ML-r²SCAN+rVV10 with HSE06 band edges predicts that Pt(111) on a rock salt-structured ScN(001) substrate has an electron barrier of 0.15 eV.
ML-r²SCAN with HSE06 band edges gives La substituting for Sr (La_Sr) in SrBa2TeO6 in R-3, No. 148 (in the growth that favours it most) (remark: further charges may be stable) a formation energy with Fermi level in mid gap of -0.25 eV.
ML-r²SCAN+rVV10 with HSE06 band edges predicts that R-3m Bi(01-12) deposited on R-3m SrCN2(01-12) (remark: this method failed a lab check) has an electron barrier of 2.73 eV.
ML-r²SCAN+rVV10 with HSE06 band edges predicts that Pnma Ir2Si(001) deposited on Cmcm InPO4(001) (remark: this method failed a lab check) has an electron barrier of 2.01 eV.
ML-r²SCAN+D4 predicts that the (001) surface of SbVO4 in P21/m has an ionization potential of 6.93 eV.
ML-r²SCAN+rVV10 with HSE06 band edges predicts that Na(110) on an orthorhombic perovskite-structured LaScO3(100) substrate has an electron barrier of 1.45 eV.
ML-r²SCAN+rVV10 with HSE06 band edges gives P substituting for Se (P_Se) in ZrSe3 in P2_1/m, No. 11 (in the growth that favours it most) (remark: further charges may be stable) a formation energy with Fermi level in mid gap of 1.27 eV.
ML-DFT (r2SCAN) gives SnK3OF5 in P2_1, No. 4 a shear modulus of 15.4 GPa.